Machine-learning estimates, not calculations

I-42m V3S(110) on P4/mcc TaTe4(100) was studied in ML-r2SCAN+rVV10, where its work of separation equals 1.28 J/m². P63/mcm Zr5Si3(10-11) on I4/mcm CuAl2(101) was studied in ML-r2SCAN+rVV10, where its work of separation equals 3.56 J/m². Within ML-r2SCAN+rVV10, VN(100) with a NbSe₂(0001) overlayer is found to have a work of separation of 1.32 J/m². P4/mmm TiAl(110) on I4/mmm Ba4Sb2O(001) was studied in ML-r2SCAN+rVV10 (remark: this method failed a lab check: work of separation), where its work of separation equals 0.85 J/m². Pd₄Se(110) with an YGe(111) overlayer was studied in ML-r2SCAN+rVV10, where its work of separation equals 3.37 J/m². Within ML-r2SCAN+rVV10, AlSb(110) with a TbHg(111) overlayer (remark: this method failed a lab check: work of separation) is found to have a work of separation of 1.84 J/m². Within ML-r2SCAN+rVV10, ScAlN₂(100) [wurtzite (11-20)] with a Li(111) overlayer (remark: this method failed a lab check: work of separation) is found to have a work of separation of 1.61 J/m². Within ML-r2SCAN+rVV10, GaAs(100) with an AlP(110) overlayer is found to have a work of separation of 1.33 J/m². Fm-3m Al(100) on R-3m KNdS2(0001) was studied in ML-r2SCAN+rVV10 (remark: this method failed a lab check: work of separation), where its work of separation equals 0.27 J/m². Within ML-r2SCAN+rVV10, R-3m Pt3Te4(0001) on Fm-3m Pt(110) is found to have a work of separation of 2.21 J/m². Within ML-r2SCAN+rVV10, hexagonal BN(0001) with a SrGa₄(103) overlayer (remark: this method failed a lab check: work of separation) is found to have a work of separation of 0.27 J/m². the La(111)/PbWO₄(101) interface was studied in ML-r2SCAN+rVV10 (remark: this method failed a lab check: a work of adhesion's change between two substrates), where its work of separation equals 1.64 J/m². Fm-3m Al(110) on P6/mmm YGa2(0001) was studied in ML-r2SCAN+rVV10, where its work of separation equals 2.16 J/m². PbTi₃O₇(100) with a Cu₃Au(110) overlayer was studied in ML-r2SCAN+rVV10 (remark: this method failed a lab check: work of separation), where its work of separation equals 1 J/m². Ba₂ZnO₃(001) with an Au(111) overlayer was studied in ML-r2SCAN+rVV10 (remark: this method failed a lab check: work of separation), where its work of separation equals 0.93 J/m². Cmcm Zr3AlN(021) on P4/mmm MnPt(110) was studied in ML-r2SCAN+rVV10, where its work of separation equals 3.66 J/m². Within ML-r2SCAN+rVV10, Fm-3m YSe(100) on P63/mmc Ti(0001) is found to have a work of separation of 2.1 J/m². Within ML-r2SCAN+rVV10, Cu₂ZnSiTe₄(103) with a TlF(001) overlayer is found to have a work of separation of 0.34 J/m². Within ML-r2SCAN+rVV10, Ni₃N(101̄1) with an Au(100) overlayer is found to have a work of separation of 3.45 J/m². Fm-3m SrF2(111) on P-3m1 Ge2Sb2Te5(0001) was studied in ML-r2SCAN+rVV10, where its work of separation equals 0.28 J/m². P-3m1 TiTe2(0001) on P-3m1 La2O3(0001) was studied in ML-r2SCAN+rVV10 (remark: this method failed a lab check: work of separation), where its work of separation equals 0.52 J/m². Within ML-r2SCAN+rVV10, V₈N(110) with a Pb(111) overlayer is found to have a work of separation of 2.56 J/m². ZrGe₂(021) with a hexagonal C(0001) overlayer was studied in ML-r2SCAN+rVV10, where its work of separation equals 0.41 J/m². tetragonal YSi₂(103) with a TiIr₃(100) overlayer was studied in ML-r2SCAN+rVV10, where its work of separation equals 5.58 J/m². Within ML-r2SCAN+rVV10, P63/mmc Zr(0001) on Pm-3m PdCu3(111) is found to have a work of separation of 3.97 J/m². ThTe(110) with a WTe₂(001) overlayer was studied in ML-r2SCAN+rVV10, where its work of separation equals 0.86 J/m². SmSI(0001) with a TaSi₂(101̄1) overlayer was studied in ML-r2SCAN+rVV10 (remark: this method failed a lab check: work of separation), where its work of separation equals 0.44 J/m². Cs₂P₃(001) with a MgCu₂(100) overlayer was studied in ML-r2SCAN+rVV10 (remark: this method failed a lab check: work of separation), where its work of separation equals 0.36 J/m². Within ML-r2SCAN+rVV10, the Al(001)/NiSi₂(110) interface (remark: this method has passed no lab check, and failed one on pairs that react) is found to have a work of separation of 2.09 J/m². Within ML-r2SCAN+rVV10, P4/mmm MnIr(101) on P2/c ScNbO4(010) (remark: this method failed a lab check: work of separation) is found to have a work of separation of 1.34 J/m². BeTe(110) with a NiGe(101) overlayer was studied in ML-r2SCAN+rVV10 (remark: this method failed a lab check: work of separation), where its work of separation equals 1.02 J/m². MgB₂(101̄0) with a RuO₂(101) overlayer was studied in ML-r2SCAN+rVV10, where its work of separation equals 3.5 J/m².